niobium(110) on tungsten trioxide (001) / ML-r2SCAN+rVV10 with HSE06 band edges / n-type Schottky barrier 0.00 eV